{"formula": "NaRaBO3", "sg": "C2", "case": "temperature: 300 K", "xc": "ML-DFT-r2SCAN", "lattice contribution to thermal conductivity in the isotopically pure limit [W/m-K]": 1.39}
{"formula": "NaNbO2", "sg": "P63/mmc", "case": "temperature: 300", "xc": "ML-DFT-r2SCAN", "average lattice thermal conductivity κ_L at 300 K without isotope scattering (Boltzmann transport equation, r2SCAN) [W/m-K]": 34}
{"formula": "CsVO2(IO3)2", "sg": "P-1", "case": "temperature: 300 K", "xc": "ML-DFT-r2SCAN", "lattice contribution to thermal conductivity in the isotopically pure limit [W/m-K]": 0.87}
{"formula": "KNa4CuO2S", "sg": "P4/mmm", "case": "temperature: 300 K", "xc": "ML-r2SCAN+U", "lattice contribution to thermal conductivity in the isotopically pure limit [W/m-K]": 2.17}
{"formula": "strontium thorium phosphide SrThP2", "sg": "R-3m", "xc": "ML-DFT-r2SCAN", "average lattice thermal conductivity κ_L at 300 K without isotope scattering (Boltzmann transport equation, r2SCAN) [W/m-K]": 8.0}
{"formula": "Mn2Zn3Ni3S2O14", "sg": "Cmc21", "case": "temperature: 300 K", "xc": "ML-r2SCAN+U", "lattice contribution to thermal conductivity in the isotopically pure limit [W/m-K]": 3.3}
{"formula": "InGaTeSi", "sg": "R3m", "xc": "ML-DFT-r2SCAN", "average lattice thermal conductivity κ_L at 300 K without isotope scattering (Boltzmann transport equation, r2SCAN) [W/m-K]": 14.6}
{"formula": "barium aluminum oxide Ba2Al2O5", "sg": "P4/mbm", "xc": "ML-DFT-r2SCAN", "average lattice thermal conductivity κ_L at 300 K without isotope scattering (Boltzmann transport equation, r2SCAN) [W/m-K]": 3.9}